# ML estimates (not calculations)

We ran ML-r²SCAN on Ba3Pt2Ga3 (C2/m, no. 12) and found that its elastic constant (C66) is 21 GPa.